These calculated values have been blurred a little, so none is exact

Within approximate HSE06, Li on Ga's site next to O on N's site in wurtzite GaN [P63mc] is found to have a binding energy (positive = bound) for E_F = E_v + E_g/2 of 1.48 eV.
Within approximate HSE06, Cl on C's site next to interstitial F in 4H-SiC [P63mc] is found to have a binding energy (positive = bound) for Cl_C[+1] + F_i[−1] → (Cl_C-F_i)[0] of 1.37 eV.
Within approximate HSE06, Zr on Hf's site next to interstitial Cu in monoclinic HfO2 [P21/c] is found to have a binding energy (positive = bound) for Zr_Hf[0] + Cu_i[+1] → (Zr_Hf-Cu_i)[+1] of -0.04 eV.
Within approximate HSE06, a substitutional germanium impurity at the gallium site complexed with a substitutional germanium impurity at the gallium site in beta-gallium oxide [No. 12] is found to have a binding energy (positive = bound) for neutral defects of 0.12 eV.
Within approximate HSE06, interstitial oxygen complexed with substitutional germanium in silicon-I is found to have a binding energy (positive = bound) for Ge_Si[0] + O_i[0] → (Ge_Si-O_i)[0] of -0.33 eV.
Within approximate HSE06, interstitial hydrogen complexed with substitutional aluminum in carbon [No. 227] is found to have a binding energy (positive = bound) for Al_C[−1] + H_i[−1] → (Al_C-H_i)[−2] of -1.24 eV.
Within approximate HSE06, a substitutional tantalum impurity at the tin site complexed with a substitutional nitrogen impurity at the oxygen site in rutile tin dioxide (remark: N_O–Ta_Sn(+6) may not be converged; the host may rearrange around N_O–Ta_Sn(+6); N_O(+5) can rearrange into a lower defect; N_O(+5) may not be converged; the host may rearrange around N_O(+5)) is found to have a binding energy (positive = bound) for N_O[+5] + Ta_Sn[+1] → (N_O-Ta_Sn)[+6] of -0.14 eV.
Within approximate HSE06, C on O's site next to Zr on Si's site in α-quartz SiO2 [P3221] (remark: C_O–Zr_Si(+2) may not be converged) is found to have a binding energy (positive = bound) for C_O[+2] + Zr_Si[0] → (C_O-Zr_Si)[+2] of 0.88 eV.
A substitutional niobium impurity at the zirconium site complexed with a substitutional germanium impurity at the zirconium site in monoclinic zirconia [No. 14] was studied in approximate HSE06, where its binding energy (positive = bound) for neutral defects equals 0.29 eV.
Within approximate HSE06, Se on As's site next to Zn on Ga's site in zinc-blende GaAs [F-43m] is found to have a binding energy (positive = bound) for n-type limit, E_F = E_c of 0.77 eV.
A substitutional carbon impurity at the nitrogen site complexed with a substitutional carbon impurity at the nitrogen site in wurtzite aluminum nitride [No. 186] was studied in approximate HSE06, where its binding energy (positive = bound) for C_N[+1] + C_N[+1] → (C_N-C_N)[+2] equals 2.14 eV.
A substitutional silicon impurity at the aluminum site complexed with a substitutional silicon impurity at the aluminum site in corundum (alumina) was studied in approximate HSE06, where its binding energy (positive = bound) for Si_Al[−1] + Si_Al[−1] → (Si_Al-Si_Al)[−2] equals 2.18 eV.